* cuspidine-type La4Ga2O9: ML-HSE06 hybrid DFT static dielectric constant 17
* tetragonal Na4TeO5 [I4, #79]: ML-r2SCAN meta-GGA static dielectric constant 8
* Ca4B2RuPb6O15 [Cm]: ML-r2SCAN meta-GGA static dielectric constant 23
* orthorhombic Mg2SbO2(ScO4) [Cmcm, #63]: ML-r2SCAN meta-GGA static dielectric constant 18
* trigonal ordered Ga0.75Al0.25Te0.25Se0.75 [P3m1, #156]: ML-r2SCAN meta-GGA static dielectric constant 9
* orthorhombic lithium silver sulfide LiAgS [Cmme, #67]: ML-r²SCAN and r²SCAN+rVV10 static dielectric constant 9
* Li11Mn8Al9O31 [P1]: ML-r²SCAN+U and HSE06 static dielectric constant 11
* triclinic B26P3 [P-1, #2]: ML-r2SCAN meta-GGA static dielectric constant 8